Predictions of a model fitted to DFT for materials that may not exist.

ML-hybrid DFT (HSE06) predicts that the (100) surface of C6H7ClO3 (Pnma) (from the bulk band edges) has an ionization energy of 6.5 eV.
ML-HSE06 with spin–orbit coupling predicts that the indium arsenide/In0.3125Ga0.6875As0.4375Sb0.5625 heterojunction grown on GaSb(110) (remark: this method failed a lab check) has a hole barrier from the first layer into the second of -0.4 eV.
ML-DFT (r2SCAN) gives a solid solution of lanthanum in cobalt at a temperature of 550 K a free energy of segregation to grain boundaries of -2.0 eV.
ML-DFT (PBEsol) gives the Hf-Cr-In compound HfCrIn5 (P4/mmm, no. 123) a formation energy of 0.0 eV per atom.
ML-r2SCAN+rVV10 gives a neutral Tl vacancy in Tl3Pm2ErTe6 (C2/m) (Tl-rich) a formation energy of 0.6 eV.
ML-hybrid DFT (HSE06) gives a (001) slab of Ca2H3Br (I4/mcm, no. 140) (from the bulk band edges) an ionization energy of 5.8 eV.
ML-r2SCAN+U predicts that a (110) slab of VP4W3O19 (C2221, no. 20) has an ionization energy of 6.6 eV.
ML-DFT (r2SCAN) gives the (001) surface of LaOBr (P4/nmm) (from the bulk band edges) an ionization energy of 7.4 eV.
an ML model of a learned potential gives amorphous lanthanum silicon magnesium oxynitride (Si/(La+Si+Mg) = 0.33, Mg/(La+Si+Mg) = 0.24, N/(N+O) = 0.33) a density of 4.7 g/cm³.
ML-DFT (r2SCAN) predicts that a neutral vacant selenium site in Rh2(SeO4)3 (R-3, no. 148) (μ_Se at the Se-rich limit) has a formation energy of 5.0 eV.
an ML model of a dielectric-dependent hybrid with spin–orbit coupling predicts that the barium titanate/SrZr0.5Hf0.5O3 heterojunction grown on K0.5Ag0.5NbO3(001) (remark: this method failed a lab check) has a hole barrier from the first layer into the second of 0.8 eV.
ML-DFT (r2SCAN) predicts that the Sc-Al-Ga-Ag compound Sc3Al4Ga6Ag (Im-3m, no. 229) has a plasma frequency of 4.3 eV.
ML-DFT (r2SCAN) predicts that the (116) surface of MgFe4Pt5 (P4/mmm) has a work function of 4.5 eV.
ML-DFT (r2SCAN) predicts that a (01-12) slab of Hg9In14GeS32 (R3m, no. 160) has a surface energy of 0.4 J/m².
ML-r2SCAN+rVV10 gives the rubidium gallium tin telluride RbGaSnTe4 (P4/n, no. 85) a shear modulus of 9 GPa.
ML-r2SCAN+rVV10 predicts that amorphous Ge0.38Te0.41S0.21 (remark: a learned potential made the glass) has a density of 4.7 g/cm³.
ML-r2SCAN, quasi-harmonic to first order gives Ba8Ca2Ag2Sb4O13 (R-3c, no. 167) a mean linear thermal expansion at 300 K by r2SCAN of 14 10⁻⁶/K.
ML-DFT (r2SCAN) predicts that the (0001) surface of Zr2Y3C4 (P63/mmc) has an adsorption energy of H2O by r2SCAN of -1.2 eV.
ML-DFT (PBEsol) predicts that the niobium scandium carbide Nb4ScC2 (Cmcm, no. 63) has a shear modulus of 91 GPa.
ML-r2SCAN+rVV10 gives bilayer PtI2 (remark: this method failed a lab check) a work of separation of 0.31 J/m².
ML-hybrid DFT (HSE06) predicts that Cr(CH3)3Cl3 (Pmmm, no. 47) has an estimated band gap of 3.2 eV.
ML-r2SCAN with HSE06 band edges gives Nb4N5 in contact with β-Ga2O3(010) (remark: this method failed a lab check) an electron barrier of 0.3 eV.
ML-DFT (r2SCAN) predicts that amorphous Te0.76Si0.24O2 (remark: a learned potential made the glass) has a static dielectric constant of 16.
ML-r2SCAN+rVV10 predicts that cubic zinc gallate (111) grown on orthorhombic silver copper sulfide (010) (remark: this method failed a lab check) has a work of separation of 1.4 J/m².